Every entry in this file is a machine-learned estimate of what the listed functional would return, not a calculated or measured result. Some random noise has been added.

The value we adopt for the ML-predicted HSE06 neutral complex binding energy of the nearest-neighbour pair of one Zn atom in an interstitial position and Co at a site normally held by Ti in rutile TiO2 is 3.4 eV.
For one Cr atom in an interstitial position at the interface of Zr2Cu (relaxed from COD 1524981) on Si(001) (remark: an idealized interface), the segregation energy (minimum dopant energy over interface sites minus its energy within the semiconductor) at the ML-predicted r2SCAN level of theory is -2.31 eV.
ML-predicted HSE06 | the Cu_i defect with one N atom in place of a host C atom as its nearest neighbour in 3C-SiC | complex binding energy (sum of the two neutral formation energies minus that of the neutral pair) | 0.83 eV
The ML-predicted HSE06 result for the pair binding energy of the nearest-neighbour pair of Te substituting for O and the S interstitial in orthorhombic Si2N2O (remark: all defects neutral) is 0.50 eV.
